# Properties predicted by machine learning for real and hypothetical materials (not simulated directly)

When LiSr₂Ni₁₆ [R3m, #160] is calculated with ML-r²SCAN, the elastic shear modulus is 66 GPa.